Learned estimates of DFT results for materials that may not exist (not first-principles results).

[ML-r2SCAN+rVV10] cubic niobium (110)/rhombohedral antimony (0001) stack, lattice match 2 (remark: this method failed a lab check): work of separation = 1.9 J/m²